Estimates, from a fitted model

For each compound: ML-estimated thermal conductivity [W/(m K)]; ML-estimated thermal expansion coefficient [10⁻⁶ K⁻¹]; ML-estimated polycrystalline Young's modulus [GPa]; ML-estimated enthalpy of formation [eV/at.]; ML-estimated melting point [K]
SiRh3I13: 0.67 26.0 21.0 -0.34 620
Cd0.64Fe0.36Te: 1.4 8.8 42.3 -0.32 1100
Gd4TeS2O4 [Amm2]: 2.0 11.7 104 -3.08 1900
BaRb2HfO4: 1.5 15.3 77 -2.82 1700
K2Zn3O4: 3.9 14.0 87 -1.72 1400
LiTlO2: 3.9 16.0 91 -1.30 1300
CsSnSb: 1.0 22.6 28.9 -0.42 870
KB(SO4)2: 2.7 29.2 39.7 -1.90 770
TaB1.824Br0.096: 40 7.0 465 -0.69 3100
Rb4Ni3Au6S9: 0.9 29.3 25.9 -0.59 1000
CeMgGe: 2.8 13.8 94 -0.69 1600
RbFe5O8: 4.9 10.4 142 -1.76 1600
cubic Cd2Ge [Fm-3m]: 18 18.5 65 0.01 720
GdScBi: 5.4 12.6 83 -0.83 1900
Si2.3Ge0.7NiP4: 7.5 6.8 141 -0.30 1200
EuMg2As2: 4.7 12.2 88 -1.11 1700